Estimated by a model fitted to DFT

P63/mmc Ru(0001) on Pm-3n Mo3Ge(111) was studied in surrogate r2SCAN+rVV10, where its ideal work of separation equals 4.68 J/m2.
Fm-3m Co(100) on Cmcm Gd3NbO7(010) was studied in surrogate r2SCAN+rVV10 (remark: this method failed a lab check: work of separation), where its ideal work of separation equals 1.08 J/m2.